Estimated by a model fitted to DFT

- beta-Si3N4, C_{N}–Sr_{Si} pair: surrogate HSE06 binding energy of the complex (energy cost of separating the pair) for C_{N}⁺ + Sr_{Si}²⁺ -> (C_{N}–Sr_{Si})³⁺ 2.13 eV